Output of a DFT surrogate for known or invented materials (not first-principles results):

ML-DFT-HSE06 run on Zn₂P₂S₇ (C2) finished: predicted band gap = 3.33 eV
ML-r2SCAN+rVV10 run on Pd(111) on TiB(101) (FeB structure) (remark: this method failed a lab check) finished: W_sep = 4.46 J m⁻²